ML estimates for possibly hypothetical materials

ML-r2SCAN meta-GGA gives Zr3La on amorphous HfO2 (remark: a learned potential made the glass) a unrelaxed work of separation of 3.07 J/m². ML-r2SCAN meta-GGA predicts that largely disordered AuZr on amorphous SiO2 (remark: a learned potential made the glass) has a unrelaxed work of separation of 2.29 J/m². ML-r2SCAN meta-GGA predicts that Pt3Co on amorphous Al2O3 (remark: a learned potential made the glass) has a unrelaxed work of separation of 1.32 J/m². ML-r2SCAN meta-GGA gives the Ti3Ta/a-ZrO2 interface, with 7 O/nm² at the interface (remark: a learned potential made the glass) a unrelaxed work of separation of 3.52 J/m². ML-r2SCAN meta-GGA gives the Ni3Mn/a-ZrO2 interface (remark: a learned potential made the glass) a unrelaxed work of separation of 1.88 J/m². ML-r2SCAN meta-GGA predicts that the BeTl/a-SiO2 interface (remark: a learned potential made the glass) has a unrelaxed work of separation of 0.32 J/m². ML-r2SCAN meta-GGA predicts that the largely disordered La3Ru/a-Al2O3 interface (remark: a learned potential made the glass) has a unrelaxed work of separation of 3.56 J/m². ML-r2SCAN meta-GGA predicts that the AlY/a-Al2O3 interface, with 4.5 O/nm² at the interface (remark: a learned potential made the glass) has a unrelaxed work of separation of 2.74 J/m². ML-r2SCAN meta-GGA gives Co3Ni on amorphous SiO2 (remark: a learned potential made the glass) a unrelaxed work of separation of 0.91 J/m². ML-r2SCAN meta-GGA gives the TiW/a-ZrO2 interface, with 2 O/nm² at the interface (remark: a learned potential made the glass) a unrelaxed work of separation of 4.14 J/m². ML-r2SCAN meta-GGA gives crystalline HfTiC2 on amorphous ZrO2 (remark: a learned potential made the glass) a unrelaxed work of separation of 2.05 J/m². ML-r2SCAN meta-GGA predicts that AuCa on amorphous SiO2 (remark: a learned potential made the glass) has a unrelaxed work of separation of 1.88 J/m². ML-r2SCAN meta-GGA gives the crystalline AlTaN2/a-HfSiO4 interface, with 7 O/nm² at the interface (remark: a learned potential made the glass) a unrelaxed work of separation of 3.36 J/m². ML-r2SCAN meta-GGA predicts that the Ga3Be/a-HfO2 interface (remark: a learned potential made the glass) has a unrelaxed work of separation of 1.59 J/m². ML-r2SCAN meta-GGA gives the Tc3Sb/a-ZrO2 interface (remark: a learned potential made the glass) a unrelaxed work of separation of 0.64 J/m². ML-r2SCAN meta-GGA gives Y3Pt on amorphous SiO2 (remark: a learned potential made the glass) a unrelaxed work of separation of 3.08 J/m². ML-r2SCAN meta-GGA predicts that Ca3Ti on amorphous HfO2 with 7 O/nm² between them (remark: a learned potential made the glass) has a unrelaxed work of separation of 3.15 J/m². ML-r2SCAN meta-GGA predicts that the FePd/a-SiO2 interface (remark: a learned potential made the glass) has a unrelaxed work of separation of 0.55 J/m². ML-r2SCAN meta-GGA predicts that PbSn on amorphous HfSiO4 (remark: a learned potential made the glass) has a unrelaxed work of separation of 0.18 J/m². ML-r2SCAN meta-GGA predicts that the NbTc/a-ZrO2 interface (remark: a learned potential made the glass) has a unrelaxed work of separation of 3.13 J/m². ML-r2SCAN meta-GGA gives largely disordered Ba3Tc on amorphous ZrO2 (remark: a learned potential made the glass) a unrelaxed work of separation of 3.28 J/m². ML-r2SCAN meta-GGA gives the crystalline OsRh/a-SiO2 interface (remark: a learned potential made the glass) a unrelaxed work of separation of 0.58 J/m². ML-r2SCAN meta-GGA predicts that the Mn/a-SiO2 interface (remark: a learned potential made the glass) has a unrelaxed work of separation of 1.37 J/m². ML-r2SCAN meta-GGA predicts that crystalline TcBaIn2 on amorphous HfO2 (remark: a learned potential made the glass) has a unrelaxed work of separation of 1.67 J/m².